Surrogate-model predictions

Q: What does ML-r2SCAN give for $\mathrm{Si_{i}}$ migration in θ-aluminium oxide (q=+2)?
A: The migration barrier is 0.88 eV.

Q: What does ML-r2SCAN give for $\mathrm{Co_{i}}$ migration in hexagonal lanthanum(III) oxide (q=+3)?
A: The migration barrier is 1.71 eV.

Q: What does ML-HSE06 give for the P–vacancy pair moving on the O sublattice in polar orthorhombic hafnium dioxide (q=-1)?
A: The migration barrier is 3.03 eV.

Task: estimate the ML-estimated r2SCAN result for the La–vacancy pair moving on the Ti sublattice in hcp titanium.
Answer: migration barrier 1.06 eV

Q: What does ML-HSE06 give for the Ge–vacancy pair moving on the Mg sublattice in magnesium monoxide (q=-2)?
A: The migration barrier is 2.16 eV.

Q: What does ML-predicted r2SCAN give for the Bi–vacancy pair moving on the Si sublattice in 3C-carborundum (q=+3)?
A: The migration barrier is 6.76 eV.

Task: estimate the ML-estimated r2SCAN result for $\mathrm{Ta_{i}}$ migration in cuprite dicopper oxide (q=+2).
Answer: migration barrier 0.72 eV

Q: What does surrogate r2SCAN give for the Se–vacancy pair moving on the O sublattice in zircon-type hafnium(IV) silicate (q=0)?
A: The migration barrier is 4.17 eV.

Task: estimate the ML-HSE06 result for the P–vacancy pair moving on the N sublattice in gallium mononitride (q=+3).
Answer: migration barrier 3.24 eV

Q: What does ML-predicted r2SCAN give for Ca migration by the vacancy mechanism in NiSi [Pnma] (orthorhombic, on Si's site, paired with a vacancy of Si)?
A: The migration barrier is 2.05 eV.

Q: What does ML-predicted r2SCAN give for Sn migration by the vacancy mechanism in Ge [Fd-3m] (diamond-cubic, on Ge's site, paired with a vacancy of Ge, charge 0)?
A: The migration barrier is 1.04 eV.

Q: What does ML-r2SCAN give for Zn migration by the interstitial mechanism in SrTiO3 [I4/mcm] (tetragonal, charge 0)?
A: The migration barrier is 1.16 eV.

Q: What does ML-estimated r2SCAN give for Si migration by the interstitial mechanism in WSe2 [P63/mmc] (bulk 2H, charge +2)?
A: The migration barrier is 1.2 eV.

Q: What does estimated r2SCAN give for the Zr–vacancy pair moving on the Cd sublattice in cadmium(II) telluride (q=0)?
A: The migration barrier is 1.34 eV.

Task: estimate the ML-r2SCAN result for Si migration by the interstitial mechanism in HfZrO4 [Pc] (ordered ferroelectric, charge -2).
Answer: migration barrier 0.99 eV

Q: What does ML-estimated HSE06 give for N migration by the interstitial mechanism in GaSb [F-43m] (zinc-blende, charge +1)?
A: The migration barrier is 0.88 eV.

Task: estimate the ML-predicted HSE06 result for $\mathrm{Ti_{i}}$ migration in monoclinic zirconium oxide (q=+3).
Answer: migration barrier 2.37 eV

Q: What does ML-predicted r2SCAN give for the Mg–vacancy pair moving on the Si sublattice in elemental silicon (q=-1)?
A: The migration barrier is 1.91 eV.

Task: estimate the ML-predicted HSE06 result for $\mathrm{F_{i}}$ migration in rutile titanium(IV) oxide (q=+1).
Answer: migration barrier 1.98 eV

Task: estimate the surrogate HSE06 result for Cd migration by the interstitial mechanism in ZrSiO4 [I41/amd] (zircon-type, charge 0).
Answer: migration barrier 0.25 eV

Q: What does ML-estimated HSE06 give for $\mathrm{Lu_{i}}$ migration in ordered zinc blende SiGe (q=+3)?
A: The migration barrier is 1.74 eV.

Task: estimate the ML-r2SCAN result for $\mathrm{Cl_{i}}$ migration in indium monophosphide (q=+3).
Answer: migration barrier 1.61 eV

Task: estimate the surrogate r2SCAN result for $\mathrm{Ge_{i}}$ migration in α-quartz silicon(IV) oxide (q=-2).
Answer: migration barrier 0.95 eV

Q: What does ML-estimated r2SCAN give for $\mathrm{Al_{i}}$ migration in zinc telluride (q=+1)?
A: The migration barrier is 1 eV.